Estimates, from a fitted model

Columns: ML-estimated formation enthalpy [eV/atom]; ML-estimated bulk modulus [gigapascals]; ML-estimated volume per atom [Å³/atom]; ML-estimated highest phonon frequency [cm⁻¹]; ML-estimated melting point [kelvin]
tetragonal RbAgS2 [No. 122] -0.64 21 27.1 366 800
Sb2TeSI2 -0.25 20 32.4 269 680
TiTl2Se3 -0.79 26 26.7 300 980
HoGaOS2 -2.17 100 17.78 612 1500
CsCuF3 -2.37 30 16.98 518 960
Zn1.9HfAl1.1 -0.41 110 16.43 297 1500
NiNa6SO7 -1.87 57 12.25 881 1200
MgCoTlF5 -2.74 57 14.30 568 1100
Al0.8366Ni0.0534B2 -0.13 170 8.61 1006 1700
Rb10ZrGe2O11 -2.07 39 20.6 741 1200
EuBi -1.06 41 34.8 96.6 1500
Ni4H6W3SO19 -1.59 77 10.40 2217 1100
BaNa2Br2O7 -1.14 34 15.89 799 830
KRb2PrBe2F10 -3.60 33 15.62 782 950
CsTe4 -0.41 14 40.7 152 760
TePd3 -0.31 130 16.49 206 1200
Nd2Cu2WS7 -1.32 64 20.6 418 1400
Sb6V3O16 -1.86 38 14.51 893 1200
SmZn11 -0.24 80 15.99 246 1100
V2FePd -0.16 190 13.42 280 1600
Ag3PS3 -0.23 34 20.6 500 850
TiCd0.5Zn2.5 -0.19 100 16.00 260 1200
Pd3Bi2 -0.31 110 19.48 173 1000
platinum(III) oxide -0.52 250 11.79 671 1600